Surrogate-model predictions for real and hypothetical materials (not simulated directly):

intermetallic SrMgZn₁₀ [Pmmm, #47], pair of Zn_Mg and Mg_Zn antisite defects, charge: 0 | ML-DFT (r2SCAN) | defect formation energy E_form of a closely spaced antisite pair 0.45 eV
CdCuF4 [I4/mcm], Cd and Cu on each other's sites, charge: 0 | ML-DFT (r2SCAN) | defect formation energy E_form of a closely spaced antisite pair 1.32 eV
magnesium rhodium boride Mg₃Rh₂₀B₆ [Fm3̄m, #225], pair of Mg_Rh and Rh_Mg antisite defects, charge: 0 | ML-DFT (r2SCAN) | defect formation energy E_form of a closely spaced antisite pair 0.88 eV
ordered Ge₀.₅Si₀.₅Se₂ [I4̄, #82], pair of Se_Si and Si_Se antisite defects, charge: 0 | ML-DFT (r2SCAN) | defect formation energy E_form of a closely spaced antisite pair 4.27 eV
SrMg2Ir2 [I4/mmm], Ir and Mg on each other's sites, charge: 0 | ML-DFT (r2SCAN) | defect formation energy E_form of a closely spaced antisite pair 2.10 eV
Ta3V2Mo [Cmmm], Ta and Mo on each other's sites, charge: 0 | ML-DFT (r2SCAN) | defect formation energy E_form of a closely spaced antisite pair -0.02 eV
Ta5CrFe4 [P4/mmm], Fe and Cr on each other's sites, charge: 0 | ML-DFT (r2SCAN) | defect formation energy E_form of a closely spaced antisite pair 0.00 eV
indium iron sulfide InFe₃S₃ [P6₃/m, #176], pair of In_Fe and Fe_In antisite defects, charge: 0 | ML-r2SCAN+rVV10 | defect formation energy E_form of a closely spaced antisite pair 2.17 eV
Y(SO₄)(OH) [P2₁/c, #14], pair of S_Y and Y_S antisite defects, charge: 0 | ML-DFT (r2SCAN) | defect formation energy E_form of a closely spaced antisite pair 6.16 eV
Ba₄SbAs₂ [I4̄2d, #122], pair of Ba_As and As_Ba antisite defects, charge: 0 | ML-DFT (r2SCAN) | defect formation energy E_form of a closely spaced antisite pair 3.04 eV
Sr₂VSbO₆ [Cmc2₁, #36], V–Sr exchange defect, charge: 0 | ML-DFT (r2SCAN) | defect formation energy E_form of a closely spaced antisite pair 3.63 eV
intermetallic MnGa₁₂ [Im3̄, #204], pair of Ga_Mn and Mn_Ga antisite defects, charge: 0 | ML-DFT (r2SCAN) | defect formation energy E_form of a closely spaced antisite pair 1.59 eV